SrSiS3 (Pm-3m), interstitial S, in the growth that favours it most
functional: ML-r2SCAN with HSE06 band edges
remark: further charges may be stable
formation energy with the Fermi level at midgap: 1.66 eV

Mg<sub>8</sub>GaSn<sub>4</sub>Se (P-1)
functional: ML-r2SCAN, quasi-harmonic to first order
average linear CTE at 300 K (r2SCAN): 17.6 ppm/K

Ba<sub>2</sub>Y<sub>2</sub>BPd<sub>7</sub>Pt<sub>10</sub> (I4mm)
functional: ML-DFT (r2SCAN)
formation energy per atom: -0.66 eV per atom

VFeC<sub>2</sub> (P4/mmm)
functional: ML-DFT (PBEsol)
estimated E<sub>g</sub>: 0.00 eV